Surrogate-model predictions

Crystal & Space group & Case & Method & Remark & Result \\
\hline
β-Ga2O3 & C2/m & C on O's site next to Y on Ga's site & estimated HSE06 & shallow levels aren't counted & E(+1/0) - E_VBM 2.71 eV \\
monoclinic HfZrO4 & No. 7 & Mn–W defect pair (Mn_Hf–W_Hf), compositionally ordered alloy & estimated HSE06 & shallow levels aren't counted & E(+1/0) - E_VBM 2.45 eV \\
monoclinic HfO2 & No. 14 & vacancy–Fe defect pair (V_Hf–Fe_i) & ML-estimated HSE06 & shallow levels aren't counted & E(+1/0) - E_VBM 1.54 eV \\
quartz (SiO2) & No. 154 & C–Nb defect pair (C_O–Nb_Si) & ML-estimated HSE06 & shallow levels aren't counted & acceptor ionization energy (0/-1) 4.54 eV \\
θ-Al2O3 & C2/m & P on O's site next to interstitial Cl & estimated HSE06 & shallow levels aren't counted & E(+1/0) - E_VBM 2.58 eV \\